Surrogate-model predictions

Formula & Theory & Remark & Work of separation [J/m²] \\
\hline
cubic ThN(100)/hexagonal LiO(10$\bar{1}$2) & ML-predicted r2SCAN+rVV10 & this method failed a lab check: work of separation & 6.52 \\
rhombohedral Sb(01$\bar{1}$5)/hexagonal Re(0001) & ML-predicted r2SCAN+rVV10 & - & 2.21 \\
Pnma Co2Si(100) on Cmc21 Si2N2O(110) & ML-predicted r2SCAN+rVV10 & this method failed a lab check: work of separation & 2.66 \\
Pm-3m TiIr3(110) on Fd-3m SrPd2(111) & ML-predicted r2SCAN+rVV10 & - & 2.68 \\
matlockite-type NdOCl(001)/cubic BaSnO$_3$(110) & ML-predicted r2SCAN+rVV10 & - & 1.1 \\
Pd(001) deposited on Ta-terminated TaN(0001) (ε-TaN structure) & ML-predicted r2SCAN+rVV10 & this method has passed no lab check, and failed one on pairs that react & 5.83 \\
I4/mcm W5Si3(110) on Pbam Y4C5(010) & ML-predicted r2SCAN+rVV10 & - & 3.98 \\
monoclinic MoO$_2$(010)/CaF2-type NiSi$_2$(110) & ML-predicted r2SCAN+rVV10 & - & 1.41 \\
TiSi$_2$(001) (Fddd)/CuAu-type NbIr(101) & ML-predicted r2SCAN+rVV10 & - & 4.58 \\
R-3c Zr3O(0001) on R3m NiS(02-21) & ML-predicted r2SCAN+rVV10 & - & 4.09 \\
anti-ThCr2Si2-type La$_2$BiO$_2$(101)/tetragonal Co$_2$B(110) & ML-predicted r2SCAN+rVV10 & - & 2.62 \\
hexagonal ZrNi$_3$(10$\bar{1}$0)/hexagonal SrAgP(0001) & ML-predicted r2SCAN+rVV10 & this method failed a lab check: work of separation & 2.41 \\
Fe2P-type Pd$_2$Si(10$\bar{1}$0)/monoclinic ScNbO$_4$(110) & ML-predicted r2SCAN+rVV10 & this method failed a lab check: work of separation & 0.85 \\
orthorhombic CaSnO$_3$(001)/tetragonal HgCdTe$_2$(100) [zincblende (110)] & ML-predicted r2SCAN+rVV10 & - & 0.59 \\
Li(110) deposited on OsB$_2$(210) (ruthenium diboride type) & ML-predicted r2SCAN+rVV10 & this method has passed no lab check, and failed one on pairs that react & 2.66 \\
P-4m2 InGaAs2(100) [zincblende (110)] on Pm-3m BaSnO3(100) & ML-predicted r2SCAN+rVV10 & - & 1.16 \\
cubic V$_3$Sb(100)/cubic V$_3$Ge(100) & ML-predicted r2SCAN+rVV10 & - & 4.75 \\
chalcopyrite-type CuPN$_2$(100)/tetragonal BaTe$_3$(101) & ML-predicted r2SCAN+rVV10 & - & 1.24 \\
tetragonal Zr$_5$Te$_4$(100)/cubic CoGa(110) & ML-predicted r2SCAN+rVV10 & - & 1.02 \\
Pm-3m TbMg(100) on Pm-3n Nb3Pt(100) & ML-predicted r2SCAN+rVV10 & - & 3.45 \\
tetragonal TiH$_2$(101)/tetragonal BiOBr(001) & ML-predicted r2SCAN+rVV10 & this method failed a lab check: work of separation & 0.35 \\
cubic Laves phase LuIr$_2$(100)/hexagonal Ta$_2$AlC(0001) & ML-predicted r2SCAN+rVV10 & - & 5.17 \\
β-Co(100)/cubic CsPbF$_3$(100) & ML-predicted r2SCAN+rVV10 & this method failed a lab check: work of separation & 0.57 \\
Pm-3m ZrRh3(110) on Pmn21 WTe2(001) & ML-predicted r2SCAN+rVV10 & - & 1.77 \\
tetragonal TiAl(101)/trigonal BaMg$_2$P$_2$(10$\bar{1}$1) & ML-predicted r2SCAN+rVV10 & this method failed a lab check: work of separation & 1.05 \\
Pm-3m LaB6(111) on Cmcm SnSe(010) & ML-predicted r2SCAN+rVV10 & this method failed a lab check: work of separation & 0.61 \\
tetragonal TiH$_2$(112)/Cu3Au-type HfIr$_3$(110) & ML-predicted r2SCAN+rVV10 & - & 4.11 \\
Fddd TiGe2(111) on Immm Ti3B4(001) & ML-predicted r2SCAN+rVV10 & - & 3.06 \\
cubic Fe$_4$N(110)/cubic TlBr(100) & ML-predicted r2SCAN+rVV10 & this method failed a lab check: work of separation & 0.85 \\
trigonal BaZnO$_2$(10$\bar{1}$0)/cubic RbAu(110) & ML-predicted r2SCAN+rVV10 & - & 0.89 \\
I41/amd YVO4(100) on Pmn21 Cu3AsS4(010) & ML-predicted r2SCAN+rVV10 & - & 0.72 \\
hexagonal Al$_5$C$_3$N(0001)/rhombohedral NaN$_3$(11$\bar{2}$0) & ML-predicted r2SCAN+rVV10 & - & 0.44 \\